Output of a DFT surrogate for known or invented materials (not calculations).

Calculations on Cu(001) on MgAl2O4(001) (spinel structure) with ML-r²SCAN+rVV10 with HSE06 band edges yield an electron barrier of 3.08 eV.
Calculations on Ir(111)/ZnF₂(100) with ML-r²SCAN+rVV10 with HSE06 band edges yield an electron barrier of 2.29 eV.
Calculations on Au(001)/Nb₂O₅(100) with ML-r²SCAN+rVV10 with HSE06 band edges yield an electron barrier of 0.42 eV.
Calculations on Tl(0001)/LaAlO₃(11−20) with ML-r²SCAN+rVV10 with HSE06 band edges yield an electron barrier of 1.27 eV.